Machine-learning estimates, not calculations

- YGe(111) [Cmcm] on CdSe(10-10) [P6_3mc]: ML-r²SCAN+rVV10 (remark: this method failed a lab check: work of separation) work of separation (WoS) 0.9 J/m²